Calculated results with some random noise added

We ran approximate HSE06 on Ba on Hf's site next to Sn on Hf's site in monoclinic HfO2 (P21/c) (remark: some electrons of Ba_Hf–Sn_Hf(-4) may be the host's own; the host may rearrange around Ba_Hf–Sn_Hf(-4)) and found that its stabilization energy of the pair in Ba_Hf(-2) + Sn_Hf(-2) → Ba_Hf–Sn_Hf(-4) is -0.52 eV.
When the nearest-neighbour configuration of one F atom in place of a host N atom and the Mg-on-Ga substitution in wurtzite GaN (P63mc) is calculated with approximate HSE06, the binding energy (positive if they attract) (F_N(0) + Mg_Ga(-1) → F_N–Mg_Ga(-1)) is 0.66 eV.
When one Al atom in place of a host Si atom next to S occupying one Si site in c-Si is calculated with approximate HSE06, the charge-conserving binding energy for Al_Si(-1) + S_Si(+2) → Al_Si–S_Si(+1) is 1.43 eV.
When As on Si's site next to C on O's site in quartz (SiO2) (P3221) is calculated with approximate HSE06 (remark: As_Si–C_O can rearrange into a lower defect), the binding energy (positive if they attract) (As_Si(0) + C_O(0) → As_Si–C_O(0)) is 2.97 eV.